Predictions of a model fitted to DFT for possibly hypothetical materials (not first-principles results)

## Ge7IrO16 (Immm), O migration by the vacancy mechanism, path: the easiest
ML-r2SCAN on a learned potential's paths results
activation energy for migration: 1.66 eV

## CdMg3Se4 (P-43m, cubic), migration of the Mg vacancy, ion charge: 2, path: the easiest
ML-r2SCAN+rVV10 on a learned potential's paths results
activation energy for migration: 0.83 eV

## La3Si2O8F (C2/c, monoclinic), migration of the F vacancy, ion charge: -1, path: the easiest
ML-r2SCAN on a learned potential's paths results
activation energy for migration: 0.80 eV

## ZnPt (Pm-3m, cubic), Pt hopping between interstitial positions, path: the easiest
ML-r2SCAN on a learned potential's paths results
activation energy for migration: 0.57 eV

## In3AgAs2S2 (P-4m2, tetragonal), In hopping between interstitial positions, ion charge: 1, path: the easiest
ML-HSE06 on a learned potential's paths results
activation energy for migration: 0.60 eV

## germanium diarsenide (GeAs2) (P-421m, tetragonal), migration of the Ge vacancy, ion charge: 2, path: the easiest
ML-HSE06 on a learned potential's paths results
activation energy for migration: 0.89 eV

## calcium selenite (CaSeO3) (P21, monoclinic), Se hopping between interstitial positions, ion charge: 2, path: the easiest
ML-HSE06 on a learned potential's paths results
activation energy for migration: 0.36 eV

## CsY7S8 (R-3m), S migration by the interstitial mechanism, path: the easiest
ML-r2SCAN on a learned potential's paths results
activation energy for migration: 1.00 eV

## Ag2HgSbSe4 (Pmn21), Ag migration by the vacancy mechanism, path: the easiest
ML-r2SCAN+rVV10 on a learned potential's paths results
activation energy for migration: 0.44 eV

## MgZn2MoN4 (I-42m), Mg migration by the vacancy mechanism, charge: 2, path: the easiest
ML-r2SCAN on a learned potential's paths results
activation energy for migration: 2.11 eV

## NiAc4BaS4 (Cmcm, orthorhombic), Ni hopping between interstitial positions, path: the easiest
ML-r2SCAN+rVV10 on a learned potential's paths results
activation energy for migration: 0.97 eV

## Hf8SrCa7O24 (I4mm, tetragonal), migration of the O vacancy, ion charge: -2, path: the easiest
ML-HSE06 on a learned potential's paths results
activation energy for migration: 0.72 eV